Estimates for ideal, clean interfaces

formula & functional & remark & result \\
\hline
film of Al(111) on Pd3Sn(111) & ML-r²SCAN+rVV10 & - & work of separation per unit area 3.29 J m-2 \\
film of FeAl3Si2(100) on NiAs(10-11) & ML-r²SCAN+rVV10 & - & work of separation per unit area 2.41 J m-2 \\
film of tetragonal GeO2(110) on Cu2O(110) & ML-r²SCAN+rVV10 & - & work of separation per unit area 1.09 J m-2 \\
film of LaZn5(0001) on YScO3(110) & ML-r²SCAN+rVV10 & this method failed a lab check: work of separation & work of separation per unit area 1.65 J m-2 \\
Fm-3m Al(100) on Cmcm ZrTe5(010) & ML-r²SCAN+rVV10 & - & work of separation per unit area 0.41 J m-2 \\
film of NiTe2(0001) on Sr3Ti2O7(001) & ML-r²SCAN+rVV10 & this method failed a lab check: work of separation & work of separation per unit area 0.38 J m-2 \\
Cmce KO(010) on F-43m GaP(110) & ML-r²SCAN+rVV10 & - & work of separation per unit area 0.46 J m-2 \\
film of β-W(100) on Co2MnGa(100) & ML-r²SCAN+rVV10 & - & work of separation per unit area 5.61 J m-2 \\
film of InSe(0001) [P-6m2] on BiCuS2(100) & ML-r²SCAN+rVV10 & - & work of separation per unit area 0.31 J m-2 \\
film of Y3Ge5(001) on ScSb(100) & ML-r²SCAN+rVV10 & - & work of separation per unit area 1.22 J m-2 \\
film of V6Si5(110) on ZrW2(111) & ML-r²SCAN+rVV10 & - & work of separation per unit area 5.3 J m-2 \\
film of Ni(111) on TaON(100) & ML-r²SCAN+rVV10 & this method failed a lab check: work of separation & work of separation per unit area 1.46 J m-2 \\
Pm-3m TiRu(100) on P63/mmc Pt2B(0001) & ML-r²SCAN+rVV10 & - & work of separation per unit area 4.89 J m-2 \\
film of Co2MnGa(100) on HfC(100) & ML-r²SCAN+rVV10 & - & work of separation per unit area 3.35 J m-2 \\
P-3m1 CaMg2N2(10-11) on Pmc21 AlGaN2(010) [wurtzite (10-10)] & ML-r²SCAN+rVV10 & - & work of separation per unit area 1.17 J m-2 \\
film of VP(10-10) on V3S(110) & ML-r²SCAN+rVV10 & - & work of separation per unit area 2.95 J m-2 \\
film of ZrTe3(001) on MnPd(110) & ML-r²SCAN+rVV10 & - & work of separation per unit area 1.43 J m-2 \\
film of NbGe2(10-11) on PbBr2(001) & ML-r²SCAN+rVV10 & this method failed a lab check: work of separation & work of separation per unit area 0.68 J m-2 \\
film of tetragonal MoO2(001) on CdUO4(010) & ML-r²SCAN+rVV10 & this method failed a lab check: work of separation & work of separation per unit area 1.54 J m-2 \\
Imma BaAg2(121) on P63/mmc NiSb(10-11) & ML-r²SCAN+rVV10 & - & work of separation per unit area 1.69 J m-2 \\
Cmcm Gd3NbO7(010) on I41/a CaWO4(001) & ML-r²SCAN+rVV10 & - & work of separation per unit area 1.13 J m-2 \\
film of FeSi(100) on ZnSe2(100) & ML-r²SCAN+rVV10 & - & work of separation per unit area 1.91 J m-2 \\
film of BaO(100) on NdSF(001) & ML-r²SCAN+rVV10 & - & work of separation per unit area 0.68 J m-2 \\
I4/mmm ZrH2(101) on P63/mmc Zr(0001) & ML-r²SCAN+rVV10 & - & work of separation per unit area 2.78 J m-2 \\
Rh(001) deposited on VC(110) & ML-r²SCAN+rVV10 & this method has passed no lab check, and failed one on pairs that react & interface separation energy 5.25 J m-2 \\
Fd-3m LaNi2(100) on P42/nmc HfO2(100) & ML-r²SCAN+rVV10 & this method failed a lab check: work of separation & work of separation per unit area 1.94 J m-2 \\
film of RuB2(100) on CdAs2(100) & ML-r²SCAN+rVV10 & this method failed a lab check: work of separation & work of separation per unit area 1.65 J m-2 \\
film of Nb3Se4(10-10) on TiAlN2(001) [rock salt (100)] & ML-r²SCAN+rVV10 & - & work of separation per unit area 1.63 J m-2 \\
P6/mmm YSi2(10-11) on Fm-3m Cu(111) & ML-r²SCAN+rVV10 & - & work of separation per unit area 2.37 J m-2 \\
film of CuTe(001) on Cd(10-11) & ML-r²SCAN+rVV10 & - & work of separation per unit area 0.56 J m-2 \\
Pm-3m SrTiO3(100) on P21/c Pb2O3(10-1) & ML-r²SCAN+rVV10 & - & work of separation per unit area 1.11 J m-2 \\
film of Cu3Au(100) on WC(10-11) & ML-r²SCAN+rVV10 & - & work of separation per unit area 3.7 J m-2 \\